Surrogate-model predictions

ML-HSE06 run on 4H-SiC (P63mc), F on the Si sublattice paired with the N_i defect at nearest-neighbour distance (remark: shallow levels aren't counted) finished: ε(0/-1) referenced to the valence band edge = 2.24 eV
ML-estimated HSE06 run on hafnon, HfSiO4, nearest-neighbor pair of a missing oxygen atom and iodine on the oxygen site finished: charge-conserving binding energy for I_O(+1) + v_O(+2) → I_O–v_O(+3) = 0.7 eV
estimated HSE06 run on wurtzite GaN, Hf in place of one Ga atom paired with substitutional Mo on the Ga sublattice finished: fixed-charge binding energy (q = +1) = 0.25 eV
estimated HSE06 run on zinc-blende ZnSe, complex of Ga occupying one Zn site and one Cl atom in place of a host Se atom at nearest-neighbour separation (remark: shallow levels aren't counted) finished: +2/0 ionization level above the VBM = 1.76 eV
estimated HSE06 run on 2H-WS2, F occupying one S site in the first coordination shell of La at a site normally held by W finished: binding energy (attraction positive) for F_S(0) + La_W(-2) → F_S–La_W(-2) = 1.58 eV
surrogate HSE06 run on sapphire (Al2O3), complex of C replacing an Al atom and a Cl interstitial finished: reaction energy gain for C_Al(-2) + Cl_i(-1) → C_Al–Cl_i(-3) = 2.19 eV
estimated r2SCAN run on α-quartz germanium(IV) oxide, interstitial vanadium diffusion, neutral finished: migration barrier = 0.77 eV
ML-estimated HSE06 run on Si3N4 (P63/m), diffusing Ge interstitials with charge +1, β-phase finished: hopping barrier for long-range diffusion = 0.18 eV
estimated HSE06 run on wurtzite ZnO, Li_Zn substitutional defect paired with Si on the O sublattice at nearest-neighbour distance finished: defect-pair binding energy for Li_Zn(-1) + Si_O(+1) → Li_Zn–Si_O(0) = 1.23 eV
estimated HSE06 run on bulk 2H-MoS2, K_Mo-V_Mo complex (remark: shallow levels aren't counted) finished: transition level above valence band (-1/-2) = 0.81 eV
surrogate r2SCAN run on monoclinic ZrO2, +1 state of N_i finished: migration enthalpy = 2.32 eV
ML-HSE06 run on zinc-blende GaP, complex of substitutional Cu on the Ga sublattice and La on the Ga site finished: neutral binding energy = 0.32 eV
ML-predicted HSE06 run on polar orthorhombic HfO2, interstitial Na and an empty Hf lattice site on neighbouring sites finished: binding energy at E_F = mid-gap = 2.86 eV
surrogate HSE06 run on h-BN (P63/mmc), V_N-Li_i pair (remark: shallow levels aren't counted) finished: 0/-1 thermodynamic level (from VBM) = 5.26 eV
surrogate HSE06 run on MgO (Fm-3m), Se on the O sublattice as a nearest neighbour of N at a site normally held by O finished: binding energy (Fermi level at mid-gap) = 0.03 eV
ML-predicted r2SCAN run on La2O3, interstitial Co in the +2 charge state, hexagonal finished: migration barrier = 0.92 eV